Approximate values from a learned model (not calculations):

YCr3CuAg6O9 (P3m1) by ML-r2SCAN -> heat of formation -1.51 eV atom⁻¹
Al2CuSc (Cmcm), (041)-oriented surface by ML-RPBE -> energy of nitrogen adsorption with the revised Perdew–Burke–Ernzerhof (RPBE) functional -1.62 eV
non-crystalline La0.46Hf0.31Zr0.23O0.83N0.626 by ML-r2SCAN+rVV10 (remark: a learned potential made the glass) -> mass density 7.02 g/cm3
Sc7Tl2B10Sb (I222) by ML-r2SCAN -> estimated energy gap 0.00 eV